Rough figures, taken from calculations and perturbed at random

compound, space group, case, theory, binding energy (positive if they attract) (between neutral defects) [eV]
monoclinic HfO2, P21/c, C on O's site next to Ti on Hf's site, approximate HSE06, 0.65